Estimates for ideal, clean interfaces

## film of Hf2Si (211) [I4/mcm] on Dy (0001) [P6_3/mmc]
ML-predicted r²SCAN+rVV10 results
work of separation: 2.74 J m-2

## film of IrSi (011) [Pnma] on Pt2Si (101) [I4/mmm]
ML-predicted r²SCAN+rVV10 results
work of separation: 2.55 J m-2

## film of Y2C (0001) [R-3m] on FeAl3Si2 (100) [Pbcn]
ML-predicted r²SCAN+rVV10 results
work of separation: 2.48 J m-2

## film of Ni3P (110) [I-4] on RuAl (110) [Pm-3m]
ML-predicted r²SCAN+rVV10 results
work of separation: 3.45 J m-2